These calculated values have been blurred a little, so none is exact.

Property: transition level above valence band (+1/0); system: F on C's site next to P on Si's site in 4H-SiC (P63mc); approximate r2SCAN meta-GGA value: about 2.50 eV.
As for a defect pair of substitutional aluminum on the zirconium site and substitutional hafnium on the zirconium site in monoclinic zirconium dioxide (P21/c), the transition level above valence band (0/-1) with approximate r2SCAN meta-GGA comes out at about 0.04 eV.
Approximate PBE0 | a defect pair of substitutional aluminum on the gallium site and substitutional calcium on the gallium site in β-gallium(III) oxide (C2/m) | transition level above valence band (+1/0) | 0.90 eV
We consider a defect pair of substitutional strontium on the hafnium site and substitutional tantalum on the hafnium site in ferroelectric orthorhombic hafnia, for which the approximate r2SCAN meta-GGA transition level above valence band (-1/-2) is about 4.14 eV.
Checked the approximate HSE06 hybrid DFT transition level above valence band (+2/0) for a defect pair of substitutional chlorine on the sulfur site and an interstitial hydrogen atom in zinc blende ZnS (F-43m) (remark: Cl_S–H_i(+2) is lower with its parts further apart) and got 1.5 eV.
We report the approximate HSE06 hybrid DFT transition level above valence band (+1/0) for Ag on Zn's site next to a vacancy of Zn in wurtzite ZnO (P63mc) as about 0.2 eV.
The approximate r2SCAN meta-GGA transition level above valence band (-3/-4) for a defect pair of substitutional magnesium on the boron site and a boron vacancy in cubic BN (boron nitride) (F-43m) (remark: Mg_B–v_B(-4) may not be converged; Mg_B–v_B can rearrange into a lower defect) is 4.4 eV.
For the transition level above valence band (-1/-2) of a defect pair of substitutional calcium on the zirconium site and substitutional calcium on the zirconium site in monoclinic zirconium dioxide (remark: the host may rearrange around Ca_Zr–Ca_Zr(-1); the host may rearrange around Ca_Zr–Ca_Zr(-2)), approximate r2SCAN meta-GGA yields 0.6 eV.
Within the approximate HSE06 hybrid DFT approximation, the transition level above valence band (+1/0) for a defect pair of substitutional aluminum on the hafnium site and substitutional strontium on the hafnium site in baddeleyite-type hafnia (remark: the host may rearrange around Al_Hf–Sr_Hf(+1); a lower state of Al_Hf–Sr_Hf(+1) may be missing; the host may rearrange around Al_Hf–Sr_Hf(0)) takes the value 0.24 eV.
The transition level above valence band (-1/-2) for a defect pair of substitutional niobium on the zirconium site and substitutional yttrium on the zirconium site in m-zirconium dioxide, according to approximate PBE0, is about 4.9 eV.
If approximate PBE0 is used for Ba on Hf's site next to interstitial Cu in monoclinic HfO2 (P21/c), the resulting transition level above valence band (0/-1) is 2.78 eV.
Here the transition level above valence band (+5/+3) for a defect pair of substitutional chlorine on the oxygen site and an oxygen interstitial in monoclinic zirconium dioxide (remark: Cl_O–O_i(+5) has rearranged away from the named sites; the host may rearrange around Cl_O–O_i(+5); Cl_O–O_i(+5) may not be converged; Cl_O–O_i(+3) has rearranged away from the named sites) is given by approximate PBE0 as about 0.79 eV.
The transition level above valence band (+1/0) obtained with approximate HSE06 hybrid DFT for a defect pair of substitutional hafnium on the silicon site and an interstitial fluorine atom in low quartz (silica) (remark: Hf_Si–F_i(+1) can rearrange into a lower defect; the host may rearrange around Hf_Si–F_i(0); Hf_Si–F_i can rearrange into a lower defect; the host may rearrange around Hf_Si–F_i(+1)) is 1.0 eV.
The transition level above valence band (+2/0) for a defect pair of substitutional germanium on the yttrium site and an interstitial hydrogen atom in cubic yttria, according to approximate r2SCAN meta-GGA, is 2.37 eV.
For a defect pair of substitutional hafnium on the lanthanum site and substitutional yttrium on the lanthanum site in A-type lanthana, we find the approximate PBE0 transition level above valence band (+1/0) to be about 5.50 eV.
